Output of a DFT surrogate.

Calculations on an In0.8125Ga0.1875As0.75P0.25/AlAs1−xSbx (x = 0.625) heterostructure on a (001) InP substrate with ML-HSE06+SOC yield an estimated band gap Eg of AlAs0.375Sb0.625 of 1.40 eV.
Calculations on a Ge/In0.25Al0.75As0.3125P0.6875 heterostructure on a (110) InP substrate with ML-HSE06+SOC yield an estimated band gap Eg of In0.25Al0.75As0.3125P0.6875 of 1.71 eV.